Calculated results with some random noise added

At the approximate HSE06 hybrid DFT level, the complex formed by a F atom occupying an O lattice site and a Sr atom occupying a Hf lattice site in orthorhombic hafnium(IV) oxide in Pca2<sub>1</sub>, no. 29 shows a binding energy (positive if they attract) (between neutral defects) of 5.34 eV. At the approximate HSE06 hybrid DFT level, the complex formed by a S atom occupying a N lattice site and a Si atom occupying a Ga lattice site in wurtzite gallium mononitride shows a binding energy (positive if they attract) (between neutral defects) of -1.38 eV. According to approximate HSE06 hybrid DFT, the complex formed by a La atom occupying a Hf lattice site and a Sr atom occupying a Hf lattice site in monoclinic ordered Hf<sub>0.5</sub>Zr<sub>0.5</sub>O<sub>2</sub> in Pc, no. 7 (compositionally ordered alloy) (remark: the host may rearrange around La_Hf–Sr_Hf(-1)) has a transition level above valence band (-1/-3) of 1.56 eV. At the approximate HSE06 hybrid DFT level, Be on Si's site next to vanadium (V, which isn't a vacancy) on Si's site in 4H-SiC in P63mc shows a binding energy (positive if they attract) (Be_Si(-1) + vanadium_Si(+1) → Be_Si–vanadium_Si(0)) of 1.07 eV. According to approximate HSE06 hybrid DFT, a Ga-site vacancy in zinc-blende gallium monoarsenide in F-43m, no. 216 (remark: v_Ga can rearrange into a lower defect) has a transition level below conduction band (-2/-3) of 0.57 eV. According to approximate HSE06 hybrid DFT, the complex formed by a Ga atom occupying an Al lattice site and a Mg atom occupying an Al lattice site in alpha-aluminum(III) oxide has a transition level above valence band (0/-1) of 0.97 eV. At the approximate HSE06 hybrid DFT level, the complex formed by a N atom occupying an O lattice site and a Sr atom occupying a Zr lattice site in monoclinic zirconium(IV) oxide shows a binding energy (positive if they attract) (N_O(-1) + Sr_Zr(-2) → N_O–Sr_Zr(-3)) of -0.76 eV. At the approximate HSE06 hybrid DFT level, a vacancy of Si next to interstitial Li in diamond cubic Si in Fd-3m (remark: the atom fills the vacancy) shows a transition level above valence band (-1/-2) of 0.61 eV.